These calculated values have been blurred a little, so none is exact.

Based on approximate r2SCAN+rVV10 with HSE06 band edges, the barrier height for electrons going from ZnAl$_2$O$_4$ to SiGe for a film of SiGe(110) on zinc aluminate (110) is estimated at about -1.3 eV.
Note that the approximate r²SCAN GB segregation free energy for Ga in Ag at 900 K is about -0.48 eV.
The approximate r2SCAN+rVV10 data give the work of separation (WoS) for strontium oxide (100) with a bismuth indate (110) overlayer as 0.76 J/m2.
What does approximate r²SCAN give for the dopant energy at the interface relative to that in bulk InAs of the InAs/GaSb(001) heterojunction with an interfacial Cl interstitial (areal density 1.33 × 10¹⁴ cm⁻²)? -0.23 eV.
Turning to a vacancy of W next to a vacancy of W in 2H-WSe2 (P63/mmc) (remark: the host may rearrange around v_W–v_W(-1)), the approximate r²SCAN (0/−) CTL above the VBM amounts to about 0.54 eV.
